Formula  Space group  Functional  Spin-splitting parameter α of the conduction band [eV Å]
orthorhombic Rb2S2  Pbam  ML-r2SCAN+SOC  0.0000
monoclinic Cs6YTlV2O11  P21/c  ML-r2SCAN+SOC  0.0000
triclinic C11H15BSe2  P-1  ML-r2SCAN+SOC  0.0000
triclinic NaTi3(H2PO3)6(HPO3)2  P-1  ML-r2SCAN+SOC  0.0000
AlTaO4  Pbcn  ML-r2SCAN+SOC  0.0000
trigonal TmP5O14  P-3m1  ML-r2SCAN+SOC  0.0000
monoclinic K2PbZrTe4  P2/m  ML-r2SCAN+SOC  0.0000
triclinic Y7Sb3W4O30  P-1  ML-r2SCAN+SOC  0.0000
triclinic H17C15  P1  ML-r2SCAN+SOC  0.0470
orthorhombic Cs2Pt3Se4  Fmmm  ML-r2SCAN+SOC  0.0000
C5H9N9  P21/m  ML-r2SCAN+SOC  0.0000
orthorhombic KCaAs3O9  Pnma  ML-r2SCAN+SOC  0.0000